ML-r²SCAN gives a neutral Co vacancy in Mg2Co2AgZn5 (P4/mbm) (Co-rich) a defect formation energy of 0.28 eV.
ML-r²SCAN gives Al1 Ca1 Ge1 N3 (C222, no. 21) (temperature: 300) a mean lattice thermal conductivity with one isotope of each element at 300 K by the Boltzmann equation in r2SCAN of 18.2 W/(m K).
ML-r²SCAN predicts that B8 Co3 Hf4 Rh1 (P$\bar{4}$2$_{1}$m, no. 113) has a shear modulus of 169 GPa.
ML-r²SCAN+rVV10 with HSE06 band edges predicts that Fm-3m LuS(100) on P4/nbm BaAl2Te4(100) (remark: this method failed a lab check) has an electron barrier of 0.00 eV.
ML-HSE predicts that Ba4 N1 Pt1 (C2/m, no. 12) has an estimated band gap of 0.00 eV.
ML-r²SCAN gives a dilute Ga solute in Mn (I-43m) a heat of solution from its element of -0.76 eV.
ML-HSE gives CsKSr4O5 (P2/m) an estimated band gap of 3.47 eV.
ML-HSE06 on a learned potential's paths gives Vac$_{O}$ migration in Nb4 O13 Sn3 (Cm, no. 8) (ion charge: -2, path: the easiest) a migration barrier of 0.78 eV.
ML-HSE gives Mo1 O7 Pb2 Si1 (Cmme, no. 67) an electronic permittivity of 4.22.
ML-HSE gives the (11$\bar{1}$) surface of Cs1 Ga1 Te2 (C2/c, no. 15) (from the bulk band edges) an ionization potential of 4.84 eV.
an ML model of a learned potential predicts that amorphous Al45Mg30Ta25 oxide has a density of 4.73 g/cm³.
ML-r²SCAN gives a LaRh$_{3}$/c-BN(001) Schottky junction an interface energy of 3.36 J/m².
ML-r²SCAN predicts that C2 Hf1 N4 (Pbcn, no. 60) has a bulk modulus of 45.3 GPa.
ML-r²SCAN predicts that Bi2 Cd3 Cu6 Se16 Si4 (P$\bar{1}$, no. 2) has a static permittivity of 16.1.
ML-r²SCAN+rVV10 predicts that the (100) surface of ordered Ca$_{0.5}$Sr$_{0.5}$S (Fd$\bar{3}$m, no. 227) has a surface energy of 0.58 J/m².
ML-r²SCAN+rVV10 with HSE06 band edges gives N on the Se site (N$_{Se}$) in Se3 Sr1 V1 (P2$_{1}$, no. 4) (remark: further charges may be stable) a transition level above valence band (0/-1) of 0.54 eV.
ML-r²SCAN+rVV10 gives Ho2LuCu3Ru3 (P-3m1) (remark: 4f levels left out) an estimated band gap of 0.00 eV.
ML-r²SCAN gives the (100) surface of Ag1 In1 Zr1 (Pnma, no. 62) a work function of 3.43 eV.
ML-DD-RSH-CAM predicts that Au on the Mn site (Au$_{Mn}$) in Mg1 Mn3 O4 (P4/nmm, no. 129) (remark: further charges may be stable) has a transition level above valence band (+1/0) of 1.48 eV.
ML-r²SCAN gives a-Ta$_{0.48}$La$_{0.36}$Hf$_{0.16}$O$_{x}$ (remark: a learned potential made the glass) a static dielectric constant of 20.6.
ML-r²SCAN predicts that hafnium dissolved at low concentration in Pd (Fm$\bar{3}$m, no. 225) has a heat of solution from its element of -3.78 eV.
ML-r²SCAN gives Si and Ga on each other's sites in Ag3GaSiO5 (P-1) (charge: 0) an energy to exchange two nearby atoms of 0.75 eV.
ML-r²SCAN+rVV10 predicts that a cubic potassium oxide (110)/half-Heusler LiAlSi(110) junction (remark: this method failed a lab check) has a work of separation of 1.55 J/m².
ML-r²SCAN gives the (010) surface of Bi2Ge4Se7 (Cm) an ionization potential of 5.06 eV.
ML-r²SCAN predicts that Y21NbTl2Zn3Cr3Ge3 (P-62m) has a plasma frequency of 1.31 eV.
ML-r²SCAN gives RbC4P3 (P-1) an estimated band gap of 1.90 eV.
ML-r²SCAN with hybrid band edges gives a film of amorphous La$_{0.8}$Ga$_{0.2}$O$_{1.29}$N$_{0.14}$ on gallium nitride (remark: a learned potential made the glass; this method failed a lab check) an electron barrier of 1.40 eV.
ML-r²SCAN+U, with PBEsol+U's ε∞ predicts that Ni37Os2O40 (P1) has a static permittivity of 14.4.
ML-r²SCAN+rVV10 predicts that a tetragonal tantalum dioxide (100)/perovskite yttrium chromite (110) junction (remark: this method failed a lab check) has a work of separation of 2.45 J/m².
ML-r²SCAN+rVV10 gives Cd1 Cu1 S4 (P1, no. 1) (remark: without LO-TO splitting) a top optical phonon of 521 cm⁻¹.
ML-r²SCAN+U gives Br6 Zn1 Zr1 (R3, no. 146) an energy of formation of -1.33 eV per atom.
ML-r²SCAN+U predicts that the (011) surface of Bi1 Ca1 Co1 O5 (P2$_{1}$/c, no. 14) (from the bulk band edges) has an ionization potential of 6.54 eV.